Machine-learning estimates for known or invented materials.

With ML-r2SCAN+U, we obtain for ZrMn₂Ra₃O₉ (P6₃/mmc) (at 300 K) an isotope-pure lattice thermal conductivity (LTC) of 6.3 W m-1 K-1.